Surrogate-model predictions

{"formula": "AgMg(110) in contact with LaPO4(001)", "xc": "surrogate r2SCAN+rVV10", "remark": "this method failed a lab check: a work of adhesion's change between two substrates", "work of separation [J/m^2]": 0.76}
{"formula": "Zn(0001) on NbSi2(11−21) (C40 structure)", "xc": "surrogate r2SCAN+rVV10", "remark": "this method has passed no lab check, and failed one on pairs that react", "work of separation [J/m^2]": 2.24}
{"formula": "Fd-3m C(110) on Immm CsO(011)", "xc": "surrogate r2SCAN+rVV10", "work of separation [J/m^2]": 0.6}
{"formula": "BeTe(110) on top of AgLaOS(001)", "xc": "surrogate r2SCAN+rVV10", "work of separation [J/m^2]": 0.64}
{"formula": "ScGe2(021) on top of Cs2HgO2(110)", "xc": "surrogate r2SCAN+rVV10", "remark": "this method failed a lab check: work of separation", "work of separation [J/m^2]": 0.68}
{"formula": "Gd3GaO6(110) on top of GaSb(110)", "xc": "surrogate r2SCAN+rVV10", "work of separation [J/m^2]": 0.5}
{"formula": "Ru(0001) in contact with WO2(100)", "xc": "surrogate r2SCAN+rVV10", "remark": "this method has passed no lab check, and failed one on pairs that react", "work of separation [J/m^2]": 2.36}
{"formula": "BaNbO3(110) on top of Mo3Te4(11-20)", "xc": "surrogate r2SCAN+rVV10", "work of separation [J/m^2]": 0.93}
{"formula": "PtSn2(111) on top of Pb(111)", "xc": "surrogate r2SCAN+rVV10", "work of separation [J/m^2]": 1.09}
{"formula": "Fe(110) on top of Ru2Si(001)", "xc": "surrogate r2SCAN+rVV10", "work of separation [J/m^2]": 4.29}
{"formula": "V6Si5(010) on top of Co2Si(001)", "xc": "surrogate r2SCAN+rVV10", "work of separation [J/m^2]": 4.83}
{"formula": "FeNi3(111) on top of TaSi2(0001)", "xc": "surrogate r2SCAN+rVV10", "work of separation [J/m^2]": 4.61}
{"formula": "P4/nmm BiOCl(001) on Fd-3m ZnGa2O4(100)", "xc": "surrogate r2SCAN+rVV10", "work of separation [J/m^2]": 0.44}
{"formula": "W(110) on TiB(101) (FeB structure)", "xc": "surrogate r2SCAN+rVV10", "remark": "this method has passed no lab check, and failed one on pairs that react", "work of separation [J/m^2]": 4.45}
{"formula": "LaPb3(100) on top of PtS(101)", "xc": "surrogate r2SCAN+rVV10", "remark": "this method failed a lab check: work of separation", "work of separation [J/m^2]": 2.13}
{"formula": "SrSn2As2(0001) on top of InP(111)A", "xc": "surrogate r2SCAN+rVV10", "remark": "this method failed a lab check: work of separation", "work of separation [J/m^2]": 0.87}